{"formula": "TiO2/SiO2-doped P2O5 glass (12.4 mol% TiO2 and 10.6 mol% SiO2)", "xc": "ML-r2SCAN", "remark": "a learned potential made the glass", "DC dielectric constant": 6.07}
{"formula": "Ti2Be5", "sg": "P6/mmm", "xc": "ML-r2SCAN", "shear modulus G [GPa]": 122}
{"formula": "Ce2GaIr3", "sg": "R-3m", "xc": "ML-r2SCAN", "shear modulus G [GPa]": 59}
{"formula": "trigonal Mg4Pt7Rh", "sg": "P-3", "xc": "ML-r2SCAN", "mean linear CTE at room temperature [ppm/K]": 10.8}
{"formula": "RbTlCO3", "sg": "C2/m", "xc": "ML-r2SCAN+U and HSE06", "εs": 10.4}
{"formula": "ScIr2Al", "sg": "P4/mmm", "xc": "ML-r2SCAN", "estimated bandgap energy [eV]": 0.00}
{"formula": "Ca2SnO4", "sg": "P42/ncm", "xc": "ML-r2SCAN", "shear modulus G [GPa]": 56}
{"formula": "tetragonal CuAlTe2(001) contacted by cubic La(100)", "xc": "ML-r2SCAN+rVV10 with HSE06 band edges", "remark": "this method failed a lab check", "electron injection barrier [eV]": 1.17}